Estimates, from a fitted model

Each compound, then its ML-estimated energy of formation [eV/atom]
K12Sr2H4Ru3O16: -1.69
LaGa$_3$ intermetallic: -0.59
Y2.99Hf0.01Fe5O12 (Ia-3d): -2.59
RbBrF$_4$ (rubidium tetrafluorobromate(III)): -1.68
strontium bismuth antimonide (Sr$_{19}$Bi$_9$Sb$_2$): -0.99
TbH$_9$Si$_3$I$_6$: -0.41
Gd$_2$C$_3$ (gadolinium sesquicarbide): -0.38
Ga$_2$GePbO$_6$: -1.90
H$_3$MoN$_3$: -0.14
Er$_2$Si$_2$S$_7$: -1.51
rubidium europium bromide (RbEuBr$_3$): -2.26
Fe$_2$GeO$_5$: -1.77
VBO4 (Cmcm): -2.44
AgClF6: -0.79
NbAl$_{1.1}$Cu$_{0.9}$ intermetallic: -0.38
MgTeO$_3$ (magnesium tellurite): -1.97
Si$_{0.25}$Ti$_{0.75}$O$_2$: -3.21
lutetium titanium hydride (Lu$_{0.03}$Ti$_{0.97}$H$_{1.5}$): -0.45
O$_5$Sb$_3$: -1.49
ruthenium silicide (RuSi$_2$): -0.50
tantalum silver fluoride (Ta$_2$Ag$_3$F$_{13}$): -2.66
Ir3Si5La2: -0.96
lutetium oxide (Lu$_4$O$_3$): -2.68
barium hafnium titanium oxide (Ba$_8$HfTi$_7$O$_{24}$): -3.47
Si$_3$H$_{10}$N$_{10}$: -0.37
Eu$_4$Ga$_6$Ge$_3$O$_{21}$: -2.58
MnCu$_4$ intermetallic: 0.01
BiTe$_{0.11}$S$_{0.89}$Br: -0.55
cesium scandium palladium bromide (Cs$_6$ScPd$_3$Br$_{15}$): -1.52
AlNi$_2$ intermetallic: -0.49
triclinic Sb$_2$SO$_6$ (P$\bar{1}$, no. 2): -1.49
lead barium oxide (Pb$_3$BaO$_4$): -1.60